## CoCr3Nb6Te2O24 (space group P1)
ML-r2SCAN+U shifted to the HSE06 gap results
refractive index in the long-wavelength limit: 2.26

## Tl2CeAg2S4 (space group C2/m)
ML-r2SCAN+rVV10 shifted to the HSE06 gap results
refractive index in the long-wavelength limit: 2.82

## Ca4SbPTe (space group Cmcm)
ML-r2SCAN+rVV10 shifted to the HSE06 gap results
refractive index in the long-wavelength limit: 2.74

## Ca6Se5 (space group C2/m)
ML-r2SCAN+rVV10 shifted to the HSE06 gap results
refractive index in the long-wavelength limit: 2.63

## LiPuBr6 (space group R-3)
ML-r2SCAN+rVV10 shifted to the HSE06 gap results
refractive index in the long-wavelength limit: 2.30

## CuInZrSeO2 (space group Cmcm)
ML-r2SCAN shifted to the HSE06 gap results
refractive index in the long-wavelength limit: 2.97

## LiUBeBr4Cl4 (space group P-4m2)
ML-r2SCAN+rVV10 shifted to the HSE06 gap results
refractive index in the long-wavelength limit: 1.85

## C15Cl22O2 (space group P21)
ML-r2SCAN+rVV10 shifted to the HSE06 gap results
refractive index in the long-wavelength limit: 1.76

## Mn2FeWO6 (space group P1)
ML-r2SCAN+U shifted to the HSE06 gap results
refractive index in the long-wavelength limit: 2.31

## Ba4YMo3O12 (space group Immm)
ML-r2SCAN+U shifted to the HSE06 gap results
refractive index in the long-wavelength limit: 2.52

## PrMnBiS3 (space group P21/m)
ML-r2SCAN+rVV10 shifted to the HSE06 gap results
refractive index in the long-wavelength limit: 2.89

## Ba2ThBe2Sb4 (space group C2/m)
ML-r2SCAN shifted to the HSE06 gap+SOC results
refractive index in the long-wavelength limit: 3.87